Predictions of a model fitted to DFT for real and hypothetical materials.

Crystal	Space group	System	Functional	Remark	Result
MgO(100) covered by KInTe2(100)	-	-	ML-r²SCAN+rVV10 with HSE06 band edges	-	ΔE_v (KInTe2 relative to MgO) 0.5 eV
BL Pb2Bi2S5	-	-	ML-r²SCAN+rVV10	this method failed a lab check	ideal work of separation 0.29 J m-2
(001) Cd1 Mg4 Te5 surface	P21	from the bulk band edges	ML-r²SCAN+rVV10	-	ionization energy 6.2 eV
Nb0.7Ca0.3O2.05/monolayer WS2	-	-	ML-r²SCAN with hybrid band edges	a learned potential made the glass; this method failed a lab check	ΔE_c (Nb0.7Ca0.3O2.05 relative to WS2) 0.8 eV
(100) Al2 Fe4 Mn1 Sc1 surface	I41/amd	-	ML-r2SCAN meta-GGA	-	work function φ 4.1 eV
In1 K3 Sb2	P21/c	K vacancy (V_K) diffusion, ion charge: 3, path: the easiest	ML-r²SCAN on a learned potential's paths	-	E_mig 0.3 eV
Mn1 S5 Sr1 Y2	I4/mcm	neutral Sr-site vacancy (VSr), Sr-rich	ML-r2SCAN meta-GGA	-	defect formation enthalpy ΔH_f 6.2 eV
(112) Al14 S1 Sn7 Sr1 Te7 surface	I-4m2	-	an ML model of the study of adsorption in HSE06 (starting from r²SCAN's structures)	-	HSE06 adsorption energy of H -0.4 eV